Values estimated by a neural network for materials that may not exist (not simulated directly):

F-43m ScPdSb(110) on R-3m NaScO2(10-14) was studied in ML-r2SCAN+rVV10 with HSE06 band edges, where its valence offset (film less substrate) equals 3.80 eV.

orthorhombic FeP2(010) on a trigonal La2O3(0001) substrate was studied in ML-r2SCAN+rVV10 with HSE06 band edges, where its valence offset (film less substrate) equals 1.63 eV.